Estimates, from a fitted model

Columns: ML-estimated static dielectric constant; ML-estimated compression modulus [GPa]; ML-estimated fundamental gap [eV]; ML-estimated enthalpy of formation [eV/atom]
Cs<sub>0.99</sub>Li<sub>0.01</sub>Ti<sub>2</sub>BiO<sub>6</sub> 68 75 3.25 -2.63
CdN<sub>2</sub> 10.9 67 2.19 0.29
Ir(BO<sub>2</sub>)<sub>3</sub> 7.2 220 3.39 -2.14
KPbO 12.2 27 1.07 -1.17
Be<sub>0.2</sub>Mg<sub>0.8</sub>O 9.8 170 7.81 -3.11
La<sub>2</sub>ScTaO<sub>7</sub> 28.9 140 4.23 -3.71
Ba2Tb0.85La0.15NbCe0.018O6.04 42.6 140 3.77 -3.40
Pb<sub>2</sub>Dy<sub>0.15</sub>Tm<sub>0.85</sub>NbCe<sub>0.018</sub>O<sub>6.036</sub> [No. 87] 102 100 3.05 -2.51